Rb$_{3}$Sr$_{2}$CaCl$_{9}$ (P$\bar{3}$m1, no. 164) by ML-r2SCAN+rVV10 -> effective hole mass 3.16 m_0